# Surrogate-model predictions for possibly hypothetical materials (not first-principles results)

Calculations on a (2-21)-oriented surface of Ti(IO3)4 (P-1) with ML-r2SCAN+U yield an ionization potential of 7.38 eV. Calculations on a (010)-oriented surface of SrPbSi2O6 (Cmcm) with ML-r2SCAN meta-GGA yield an ionization potential of 4.99 eV. With ML-r2SCAN meta-GGA, we obtain for a (103)-oriented surface of AgZn2BO4 (P-4) an ionization potential of 5.59 eV. With ML-r2SCAN+rVV10, we obtain for a (001)-oriented surface of TlYP2Se6 (P21) an ionization potential of 5.50 eV.